These calculated values have been blurred a little, so none is exact

With approximate HSE06, we obtain for the Lu_Hf-N_O pair in monoclinic HfO2 (remark: the host may rearrange around Lu_Hf–N_O(+1)) an energy released by the reaction Lu_Hf(-1) + N_O(+2) → Lu_Hf–N_O(+1) of 0.53 eV.